Machine-learning estimates, not calculations

crystal, theory, remark, result
film of ZnSiN2(100) (Pna21) on AgAlO2(11-20) (P63/mmc), ML-r²SCAN+rVV10, -, work of interfacial separation 2.2 J/m^2
Pm-3m TmMg(100) on Fm-3m LaMg3(111), ML-r²SCAN+rVV10, -, work of interfacial separation 2 J/m^2
film of BaZnOS(010) (Cmcm) on Cu2CdGeTe4(001) (I-42m), ML-r²SCAN+rVV10, -, work of interfacial separation 0.6 J/m^2
film of CaPtO3(110) (Cmcm) on BaTiF6(11-20) (R-3m), ML-r²SCAN+rVV10, -, work of interfacial separation 0.8 J/m^2
film of YOF(01-12) (R-3m) on Ba2ZnAs2(110) (Ibam), ML-r²SCAN+rVV10, -, work of interfacial separation 0.4 J/m^2
film of Co2MnSi(111) (Fm-3m) on MgO2H2(0001) (P-3m1), ML-r²SCAN+rVV10, this method failed a lab check: work of separation, work of interfacial separation 0.7 J/m^2
film of LaPd3(100) (Pm-3m) on In(110) (I4/mmm), ML-r²SCAN+rVV10, -, work of interfacial separation 2.9 J/m^2
film of Ti2AlN(0001) (P63/mmc) on HfS2(0001) (P-3m1), ML-r²SCAN+rVV10, this method failed a lab check: work of separation, work of interfacial separation 2.3 J/m^2
Cu3Au(111) on top of Mo-terminated Mo2B(001) (CuAl2 structure), ML-r²SCAN+rVV10, "this method has passed no lab check, and failed one on pairs that react", work of separation (WoS) 3.9 J/m^2
I41/amd YSi2(103) on P42/ncm AuI(001), ML-r²SCAN+rVV10, this method failed a lab check: work of separation, work of interfacial separation 0.3 J/m^2
R-3m PtCoO2(0001) on Pnma SrCaGe(100), ML-r²SCAN+rVV10, this method failed a lab check: work of separation, work of interfacial separation 3.4 J/m^2
film of W(100) (Pm-3n) on HfIr3(100) (Pm-3m), ML-r²SCAN+rVV10, -, work of interfacial separation 6.3 J/m^2
film of La2BiO2(101) (I4/mmm) on WSi2(101) (I4/mmm), ML-r²SCAN+rVV10, -, work of interfacial separation 1.4 J/m^2
P63/mcm Ti5Si3(0001) on Pnma SrH2(001), ML-r²SCAN+rVV10, this method failed a lab check: work of separation, work of interfacial separation 1.7 J/m^2
film of NaHF2(11-20) (R-3m) on Mg3Sb2(0001) (P-3m1), ML-r²SCAN+rVV10, -, work of interfacial separation 0.8 J/m^2
Ba(110) on top of Sc-terminated ScB2(11−21) (aluminium diboride structure), ML-r²SCAN+rVV10, "this method has passed no lab check, and failed one on pairs that react", work of separation (WoS) 1.1 J/m^2